formula	space group	system	method	remark	result
Mg0.53Si0.47O0.766N0.469 glass	-	-	an ML model of a learned potential	-	density (d) 2.8 g/cm3
SrFe2(As2O7)2	P-1	(001) surface, from the bulk band edges	ML-r²SCAN+U	-	E_vac − E_VBM 7.7 eV
GaInV6	No. 200	(2 0 1)-oriented surface	ML-r²SCAN	-	work function Φ 4.2 eV
Pnma YCuS2(100) on Pa-3 PtAs2(100)	-	-	ML-r²SCAN+rVV10 with HSE06 band edges	-	valence-band edge of YCuS2 above that of PtAs2 -0.9 eV
K8Al2O7	P21/c	K vacancy	ML-DD-RSH-CAM	further charges may be stable	(+/0) CTL above the VBM 1.2 eV
TaOBr2Cl	No. 12	bromine-on-chlorine antisite defect, under the most favorable growth conditions for the defect	ML-r²SCAN with HSE06 band edges	further charges may be stable	defect formation energy with EF halfway between the VBM and CBM 0.1 eV
amorphous Sc0.9Si0.1O1.13N0.28 on GaN	-	-	ML-r²SCAN with hybrid band edges	a learned potential made the glass; this method failed a lab check	electron barrier height 1.6 eV
KAcSeS	R3m	-	ML-r²SCAN	-	optical dielectric constant calculated with r2SCAN 4.4
ZnCu2GeSe2S2	No. 31	(0 1 0)-oriented surface	an ML model of the study of adsorption in HSE06 (starting from r²SCAN's structures)	-	H adsorption energy (HSE06) 1.1 eV
CuNa3Se2	No. 167	(11-20)-oriented surface	ML-r²SCAN+rVV10	-	E_vac − E_VBM 3.5 eV
BiLaK2Te4	No. 10	neutral tellurium vacancy, tellurium-rich environment	ML-r²SCAN	-	E_f 2.7 eV
Ag3SbPd3Rh3	No. 65	-	ML-r²SCAN	-	bulk modulus B0 162 GPa
NbAlO4	No. 82	oxygen vacancy	ML-HSE06	further charges may be stable	(+/0) CTL above the VBM 3.1 eV
Au4Sn2Nb2Sr	No. 12	-	ML-r²SCAN	-	bare plasma frequency ωpl 3.0 eV
PdTiS3	No. 62	substitutional chromium impurity at the titanium site	ML-r²SCAN+rVV10 with HSE06 band edges	further charges may be stable	(+/0) CTL above the VBM 0.2 eV
AlGaAs2(001)–ScNiSi interface	-	-	ML-r²SCAN with HSE06 band edges	this method failed a lab check	φBn 0.7 eV
PrMnSe3	No. 63	-	ML-r²SCAN	4f levels left out	predicted bandgap energy 0.0 eV
Tl2Nd2Na2Te4S3	No. 166	neodymium-on-tellurium antisite defect	ML-r²SCAN with HSE06 band edges	further charges may be stable; 4f levels left out	(+/0) CTL above the VBM 0.9 eV
Si3GeRh4S4	No. 60	-	ML-r²SCAN	-	modulus of rigidity (G) 95 GPa
Pd in Ru at 900 K	-	-	ML-r²SCAN	-	ΔG_seg at grain boundaries -0.4 eV
In2AgLa3S8	No. 122	-	ML-r²SCAN+rVV10	without LO-TO splitting	top zone-centre optical mode 350 cm-1
gold containing dissolved sulfur at 900 kelvin	-	-	ML-r²SCAN	-	ΔG_seg at grain boundaries -0.6 eV
VCaRbI3Br3	No. 149	-	ML-r²SCAN+U+rVV10	-	E_f -1.5 eV per atom
Cd4RbK3Ge4As8	No. 15	-	ML-QSGW	-	predicted bandgap energy 1.6 eV
Tl2GeSe4	No. 227	selenium-on-germanium antisite defect, under the most favorable growth conditions for the defect	ML-r²SCAN+rVV10 with HSE06 band edges	further charges may be stable	defect formation energy with EF halfway between the VBM and CBM 1.2 eV
Bi2InSb5O14	No. 12	-	ML-HSE06	-	predicted bandgap energy 3.0 eV
amorphous Hf69Al31 oxynitride with 18% N	-	-	ML-r²SCAN+rVV10	a learned potential made the glass	formation energy per atom -3.2 eV per atom
Li on 3C-SiC(110)	-	-	ML-r²SCAN with HSE06 band edges	this method failed a lab check	φBn 0.7 eV
Ti2Ga on c-BN(001)	-	-	ML-r²SCAN	-	interface energy per unit area 2.6 J/m^2
rhombohedral GaF3(10-14)/orthorhombic TiP2S6(110) heterojunction	-	-	ML-r²SCAN+rVV10 with HSE06 band edges	-	valence-band edge of GaF3 above that of TiP2S6 -4.8 eV
Zn2SrRaO2Se2	No. 156	selenium vacancy	ML-DD-RSH-CAM	further charges may be stable	(0/-) CTL above the VBM 3.7 eV
ZnIr4Fe3	No. 166	(10-11)-oriented surface	ML-r²SCAN	-	work function Φ 4.6 eV